amorphous Si59Mg35Y6 oxide / an ML model of a learned potential / density 2.7 g/cm³
Ni2SnO4 [Fd-3m] / ML-hybrid DFT (HSE06) / electronic permittivity 4.3
scandium(III) sulfide [R-3, No. 148] / ML-r2SCAN and r2SCAN+rVV10 / electronic permittivity 7.0
In6La10Pd20Sb9(110) surface [P2_1/c, No. 14] / ML-DFT (r2SCAN) / surface energy 1.0 J/m²
Be3Si on amorphous Al2O3 / ML-DFT (r2SCAN) (remark: a learned potential made the glass) / unrelaxed work of separation 2.4 J/m²
Cs3SnF7 [F-43m] / ML-DFT (r2SCAN) / predicted band gap 5.8 eV
BaVO2(AsO4) [P21/c] / ML-r2SCANh / formation energy -2.4 eV per atom
Ta2Ti [Fmmm, No. 69], neutral titanium vacancy defect, titanium chemical potential at its upper limit / ML-DFT (r2SCAN) / formation energy 2.6 eV
Al2O3–Sc2O3–SiO2–SrO glass (52.5 mol% Al2O3, 16.9 mol% Sc2O3, 18.6 mol% SiO2, 11.9 mol% SrO) / ML-hybrid DFT (HSE06) (remark: a learned potential made the glass) / predicted gap with tail states 5.4 eV
HfTiNi4Al2 [P-6m2], (30-31) surface / ML-RPBE / adsorption energy of H2O by RPBE -0.7 eV
Hg0.5Cd0.5S/Cd0.5Mg0.5S on InP(001) / ML-HSE06+SOC (remark: this method failed a lab check) / electron barrier from the first layer into the second 1.2 eV
cubic ScSe(100) on β-W(100) / ML-r2SCAN+rVV10 (remark: this method failed a lab check) / work of separation 2.7 J/m²
GaLaTe2 [R-3m, No. 166] / ML-HSE06+D3 / predicted band gap 0.7 eV
Hf6Cr4P2C5 [R-3m] / ML-DFT (r2SCAN) / shear modulus 129 GPa
PbHfO3/PbZr0.75Sn0.25O3 interface grown on CaZrO3(001) / an ML model of a dielectric-dependent hybrid+SOC (remark: this method failed a lab check) / electron barrier from the first layer into the second -0.1 eV
Fe41Si33P26 glass (at.%) / ML-DFT (r2SCAN) (remark: a learned potential made the glass) / density 5.5 g/cm³